Learned estimates of DFT results for real and hypothetical materials (not calculations)

orthorhombic Ga9 Mg3 Rh2(011) slab [Immm] by ML-DFT-r2SCAN -> r2SCAN-calculated adsorption energy E<sub>ads</sub> for OH -1.19 eV
orthorhombic Ga1 Ta2 Zr1 [Cmcm] by ML-DFT-r2SCAN -> estimated energy gap 0.00 eV
MgY contact on In<sub>2</sub>AsP(110) by ML-r2SCAN with HSE06 band edges (remark: this method failed a lab check) -> n-type Schottky barrier -0.18 eV
rhombohedral Co1 Rh2 Zn9 [R-3m] by ML-DFT-r2SCAN -> ρ(300 K) 25.5 μΩ cm
triclinic S1 Se2 [P1] by ML-r2SCAN+rVV10 -> hole mass 1.13 m0
BaRuTeO6 [P312] by ML-DFT-HSE06 -> high-frequency dielectric constant ε<sub>∞</sub> 3.87
triclinic Al2 Bi1 In6 O15 [P-1] by ML-DFT-r2SCAN -> electron effective mass m* 4.4 m0
a-ZrO<sub>2</sub> covered by largely disordered AlV, interfacial oxygen 7 nm⁻² by ML-DFT-r2SCAN (remark: a learned potential made the glass; this method failed a lab check) -> effective workfunction Φ<sub>eff</sub> 3.78 eV